Estimates, from a fitted model

For each compound: ML-estimated thermal conductivity [W/m·K]; ML-estimated volume per atom [Å^3]; ML-estimated shear modulus μ [gigapascals]
CsY(MoO4)2 is 2.36, 17.1, 19.7
LaLiOSe is 3.43, 18.9, 36.6
DySi6S8 is 1.80, 22, 24.3
TlGaTeS is 0.65, 27, 15.1
PtCu2GeSe4 is 2.15, 21, 26.3
CaSiP2 is 7.7, 21, 30.7
CuTmSb2 is 22.1, 22, 27.7
LiY0.7Lu0.3F4 is 4.32, 11.8, 35.9
Ba2C(NCl)2 is 1.89, 23, 12.2
scandium bromide (ScBr3) is 1.70, 30, 10.0
Lu2PbO4 (Pnma) is 2.10, 14.6, 55
Ca0.72Sr0.28F2 is 4.09, 14.2, 39.2
CuCo0.14Sn1.86S4 is 1.32, 21, 25.6
Na2GdYbF8 is 2.58, 13.1, 33.1
HoGaO3 is 6.7, 11.6, 89
CaMoS4 is 2.40, 23, 16.8